Surrogate-model predictions

1. Fd-3m NdPt2(111) on Fd-3m Si(110): surrogate r2SCAN+rVV10 (remark: this method failed a lab check: work of separation) work of separation per unit area 3.24 J m-2
2. bct In(101)/rhombohedral Sr2NI(0001) junction: surrogate r2SCAN+rVV10 (remark: this method failed a lab check: work of separation) work of separation per unit area 0.26 J m-2